Machine-learning estimates, not calculations

## monoclinic HfO$_2$, calcium on the hafnium site paired with boron on the hafnium site (Ca$_{Hf}$–B$_{Hf}$)
ML-estimated HSE06 results
binding energy (positive if they attract) (between neutral defects): 1.54 eV

## zircon (ZrSiO$_4$), niobium on the silicon site paired with cadmium on the silicon site (Nb$_{Si}$–Cd$_{Si}$)
ML-HSE06 results
binding energy (positive if they attract) (Cd_Si(-1) + Nb_Si(+1) → Cd_Si–Nb_Si(0)): 0.55 eV